Learned estimates of DFT results for real and hypothetical materials (not simulated directly):

Formula  Method  Remark  Electron barrier [eV]
NbIr3 on β-Ga2O3(010)  ML-r2SCAN with HSE06 band edges  this method failed a lab check  0.62
film of ScNi on CdS(0001)  ML-r2SCAN with HSE06 band edges  this method failed a lab check  -0.36
LaOs2 on α-Ga2O3(0001)  ML-r2SCAN with HSE06 band edges  this method failed a lab check  0.27
Pd2Ga on AlGaAs2(001)  ML-r2SCAN with HSE06 band edges  this method failed a lab check  1.03
Ag on AlGaN2(0001)  ML-r2SCAN with HSE06 band edges  this method failed a lab check  1.56
film of NbPt$_2$ on β-Ga$_2$O$_3$(-201)  ML-r2SCAN with HSE06 band edges  this method failed a lab check  0.21
Nb3Pt on CdZnTe2(001)  ML-r2SCAN with HSE06 band edges  this method failed a lab check  0.85
AgZn on H-terminated diamond(001)  ML-r2SCAN with HSE06 band edges  this method failed a lab check  4.91
film of HfNi$_2$Ga on GaN(10-10)  ML-r2SCAN with HSE06 band edges  this method failed a lab check  0.79
film of Ir$_2$Si on GaN(0001)  ML-r2SCAN with HSE06 band edges  this method failed a lab check  1.23
film of ZrN on Ge(001)  ML-r2SCAN with HSE06 band edges  this method failed a lab check  0.67
film of Yb$_3$Ge$_5$ on AlGaN$_2$(0001)  ML-r2SCAN with HSE06 band edges  this method failed a lab check  1.62
film of V$_3$Ge on SiGe(110)  ML-r2SCAN with HSE06 band edges  this method failed a lab check  0.60
film of ErS on GaN(0001)  ML-r2SCAN with HSE06 band edges  this method failed a lab check; 4f levels left out  0.87
Ta2Se on 4H-SiC(0001)  ML-r2SCAN with HSE06 band edges  this method failed a lab check  0.76
film of Y$_5$Si$_3$ on diamond(110)  ML-r2SCAN with HSE06 band edges  this method failed a lab check  4.15